# Values estimated by a neural network for real and hypothetical materials

non-crystalline S-Te-Ga (35 at.% Te and 23 at.% Ga, balance S) by ML-r2SCAN+rVV10 (remark: a learned potential made the glass) => density 4.35 g/cc
amorphous Bi80Al12Zr8 oxynitride with 74% N by ML-r2SCAN+rVV10 (remark: a learned potential made the glass) => density 7.41 g/cc
non-crystalline lanthanum hafnium zirconium oxide (La0.46Hf0.36Zr0.18O1.77) by ML-r2SCAN+rVV10 (remark: a learned potential made the glass) => density 7.17 g/cc
a-Sc-W-Co (43 at.% W and 12 at.% Co, balance Sc) by ML-r²SCAN (remark: a learned potential made the glass) => density 9.42 g/cc
a-Mo-Ni-P-Y (31 at.% Ni, 21 at.% P and 13 at.% Y, balance Mo) by ML-r²SCAN (remark: a learned potential made the glass) => density 7.61 g/cc
non-crystalline silicon yttrium phosphorus oxide (Si0.54Y0.37P0.09O1.86) by ML-r2SCAN+rVV10 (remark: a learned potential made the glass) => density 3.48 g/cc
non-crystalline (Ge0.68Hf0.23Sn0.09)O2 by ML-r2SCAN+rVV10 (remark: a learned potential made the glass) => density 5.28 g/cc
non-crystalline Hf31Si7.3O32.1N29.6 by ML-r2SCAN+rVV10 (remark: a learned potential made the glass) => density 8.87 g/cc